{"formula": "tetragonal Ba5In2Ce2O11Br2", "sg": "#139", "case": "(1 1 2)-oriented surface", "xc": "ML-r2SCAN meta-GGA", "ionisation energy [eV]": 4.4}
{"formula": "trigonal Pd3Ag2Ga", "sg": "#164", "case": "(11-20)-oriented surface", "xc": "ML-r2SCAN meta-GGA", "Ead of C using r²SCAN [eV]": 3.5}
{"formula": "trigonal YCrWO6", "sg": "#163", "xc": "ML-r²SCAN+U and HSE06", "static dielectric constant ε0": 21}
{"formula": "a-SiCaAlON (34.6 at.% Si, 3.3 at.% Ca, 2.9 at.% Al, 24.3 at.% O and 35 at.% N)", "xc": "ML-r²SCAN+rVV10", "remark": "a learned potential made the glass", "energy of formation [eV/atom]": -1.8}